| Crystal | Method | Remark | Band offset VBM(film) − VBM(substrate) [eV] |
|---|---|---|---|
| I4_1/amd ZrSiO4(100) covered by P6_3mc BeO(11-20) | ML-r2SCAN+rVV10 with HSE06 band edges | - | 0.52 |
| P3_121 AlPO4(0001) covered by P6_3mc BeO(10-10) | ML-r2SCAN+rVV10 with HSE06 band edges | - | 0.56 |
| Fd-3m Si(110) covered by Fm-3m LiI(111), lattice match 2 | ML-r2SCAN+rVV10 with HSE06 band edges | - | -1.44 |
| P6_3/m Ba4Ta2O9(0001) covered by I4/mmm Ba4As2O(001) | ML-r2SCAN+rVV10 with HSE06 band edges | - | 3.27 |
| Pnma SrHfO3(010) on P63mc ZnO(10-10) | ML-r2SCAN+rVV10 with HSE06 band edges | - | -0.57 |
| P-3m1 Ge2Sb2Te5(0001) on P63/mmc Sc2O2S(0001) | ML-r2SCAN+rVV10 with HSE06 band edges | - | 1.18 |
| P-4m2 InGaSb2(112) [zincblende (110)] covered by Fdd2 Ag2O3(010) | ML-r2SCAN+rVV10 with HSE06 band edges | - | -1.50 |
| Pnma GeS(001) covered by Pmmm KAuO2(011) | ML-r2SCAN+rVV10 with HSE06 band edges | - | -1.52 |
| F-43m InSb(111)A covered by P2_1/m ZrS3(001) | ML-r2SCAN+rVV10 with HSE06 band edges | - | -1.73 |
| F-43m ErAuSn(100) covered by I4/mmm SrO2(001) | ML-r2SCAN+rVV10 with HSE06 band edges | 4f levels left out | -2.59 |
| R-3c FeBO3(0001) covered by Pnma LaYO3(100) | ML-r2SCAN+rVV10 with HSE06 band edges | - | 0.62 |
| R-3m Bi2Te3(0001) covered by Fm-3m Li2S(110) | ML-r2SCAN+rVV10 with HSE06 band edges | - | -0.68 |